Machine-learning estimates for materials that may not exist:

We ran ML-r²SCAN+rVV10 on a film of Ti2AlC(0001) (P63/mmc) on 6H SiC(0001)A, lattice match 2 and found that its interface dipole is -0.03 eV.